These calculated values have been blurred a little, so none is exact

Crystal; Symmetry; Case; Method; Result
4H-SiC; -; empty C lattice site next to O on the C sublattice; approximate HSE06; binding energy (positive if they attract) (O_C(0) + v_C(0) → O_C–v_C(0)) 2.84 eV
diamond cubic Si; Fd-3m; substitutional tin on the silicon sublattice beside platinum substituting for silicon; approximate HSE06; binding energy evaluated at mid-gap 0.42 eV
polar orthorhombic HfO2; -; As_i in the -1 charge state; approximate r2SCAN; hopping barrier for long-range diffusion (along [1 0 0]) 0.79 eV
wurtzite GaN; -; first-neighbour pair formed by a single Sn atom replacing Ga and an interstitial H atom; approximate HSE06; binding energy when E_F lies at mid-gap -0.2 eV